Estimates, from a fitted model

ML-estimated elastic constant C33 [GPa]
ScTa3Al2 252
Os0.3C0.7 (P63/mmc) 690
RuNi2B2C 445
CsNaO (P4/nmm) 45.1
Y3Al3NiSi2 180